PdV4 (#71) / ML-r2SCAN meta-GGA / absorptive part of the interband relative permittivity at 1.5 eV 36.8
Pt8TaTi7 (#225) / ML-r2SCAN meta-GGA / absorptive part of the interband relative permittivity at 1.5 eV 27.4
ZrRu5Y2B2 (#160) / ML-r2SCAN meta-GGA / absorptive part of the interband relative permittivity at 1.5 eV 21.0
BiAu6Mn5 (#136) / ML-r2SCAN meta-GGA / absorptive part of the interband relative permittivity at 1.5 eV 27.2
PdNi2ZnN (#42) / ML-r2SCAN meta-GGA / absorptive part of the interband relative permittivity at 1.5 eV 18.5
Au6ScGe2 (#12) / ML-r2SCAN meta-GGA / absorptive part of the interband relative permittivity at 1.5 eV 32.9
W3Pd18Os2Cu15Al9 (#119) / ML-r2SCAN meta-GGA / absorptive part of the interband relative permittivity at 1.5 eV 32.4
Sn4IrRhLa2 (#38) / ML-r2SCAN meta-GGA / absorptive part of the interband relative permittivity at 1.5 eV 16.5
Zr3Si4Ir2Os3 (Pnma) / ML-r2SCAN meta-GGA / absorptive part of the interband relative permittivity at 1.5 eV 20.6
Zr6MoSb2 (P-62m) / ML-r2SCAN meta-GGA / absorptive part of the interband relative permittivity at 1.5 eV 30.2
NbGe5 (#63) / ML-r2SCAN meta-GGA / absorptive part of the interband relative permittivity at 1.5 eV 30.8
PdRh3La2Ge4 (#115) / ML-r2SCAN meta-GGA / absorptive part of the interband relative permittivity at 1.5 eV 16.7
Ni3RhGa2Al3 (P-62m) / ML-r2SCAN meta-GGA / absorptive part of the interband relative permittivity at 1.5 eV 20.0
La2Cs6Ge3C2I5 (#63) / ML-r2SCAN+rVV10 / absorptive part of the interband relative permittivity at 1.5 eV 1.96
Sn2Sr5Si2 (#64) / ML-r2SCAN meta-GGA / absorptive part of the interband relative permittivity at 1.5 eV 10.5
PdCoLaAs2 (#129) / ML-r2SCAN meta-GGA / absorptive part of the interband relative permittivity at 1.5 eV 14.2